Formula; Method; Remark; Barrier height Φ_Bn [eV]
AuGa/Ge(001) contact; ML-r²SCAN with HSE06 band edges; this method failed a lab check; 0.67
AuCu3/β-Ga2O3(-201) contact; ML-r²SCAN with HSE06 band edges; this method failed a lab check; 1.06
Re3B/c-BN(110) contact; ML-r²SCAN with HSE06 band edges; this method failed a lab check; 3.04
Mo3Si/AlN(10-10) contact; ML-r²SCAN with HSE06 band edges; this method failed a lab check; 2.57
Co2Si/Si(001) contact, with Ba segregation; ML-r²SCAN with HSE06 band edges; this method failed a lab check; 0.33
Yb/Ge(001) contact; ML-r²SCAN with HSE06 band edges; this method failed a lab check; 0.17
NbIr on InAlAs2(001); ML-r²SCAN with HSE06 band edges; this method failed a lab check; 0.53
WNi4/F-terminated diamond(001) contact; ML-r²SCAN with HSE06 band edges; this method failed a lab check; 1.35
ZrIr2 on AlGaN2(0001); ML-r²SCAN with HSE06 band edges; this method failed a lab check; 1.60
ZrCr2/CdSe(10-10) contact; ML-r²SCAN with HSE06 band edges; this method failed a lab check; -0.20
PdCu/diamond(110) contact; ML-r²SCAN with HSE06 band edges; this method failed a lab check; 4.00
YIr2 on GaN(000-1); ML-r²SCAN with HSE06 band edges; this method failed a lab check; 0.29
Ta2Ni on GaSb(110); ML-r²SCAN with HSE06 band edges; this method failed a lab check; 0.32
LaRh3/BAs(001) contact; ML-r²SCAN with HSE06 band edges; this method failed a lab check; 1.36
ScGa2/Ge(001) contact; ML-r²SCAN with HSE06 band edges; this method failed a lab check; 0.28
FeAs on Ge(001); ML-r²SCAN with HSE06 band edges; this method failed a lab check; 0.58
VIr/GaAs(001) contact; ML-r²SCAN with HSE06 band edges; this method failed a lab check; 0.60
PdSn4 on SiGe(110); ML-r²SCAN with HSE06 band edges; this method failed a lab check; 0.84
C49-TiSi2/AlN(000-1) contact; ML-r²SCAN with HSE06 band edges; this method failed a lab check; 2.27
Y5Sn3/SiGe(001) contact; ML-r²SCAN with HSE06 band edges; this method failed a lab check; 0.34
Nb3Au/GaP(001) contact; ML-r²SCAN with HSE06 band edges; this method failed a lab check; 1.10
ErAu/AlN(000-1) contact; ML-r²SCAN with HSE06 band edges; "this method failed a lab check; 4f levels left out"; 2.00
IrSi on GaN(000-1); ML-r²SCAN with HSE06 band edges; this method failed a lab check; 0.58
PtSn/AlSb(110) contact; ML-r²SCAN with HSE06 band edges; this method failed a lab check; 0.98
NbRh3/AlGaAs2(110) contact; ML-r²SCAN with HSE06 band edges; this method failed a lab check; 0.84
Eu/6H-SiC(000-1) contact; ML-r²SCAN with HSE06 band edges; this method failed a lab check; 2.15
CaSi/AlGaN2(10-10) contact; ML-r²SCAN with HSE06 band edges; this method failed a lab check; 1.55
YGe/c-BN(001) contact; ML-r²SCAN with HSE06 band edges; this method failed a lab check; 3.46
RhO2 on In2AsP(110); ML-r²SCAN with HSE06 band edges; this method failed a lab check; 0.12
Ta2Si/β-Ga2O3(010) contact; ML-r²SCAN with HSE06 band edges; this method failed a lab check; 0.30
V3Sb/c-BN(001) contact; ML-r²SCAN with HSE06 band edges; this method failed a lab check; 3.14
NiSi2 on SiGe(110); ML-r²SCAN with HSE06 band edges; this method failed a lab check; 0.66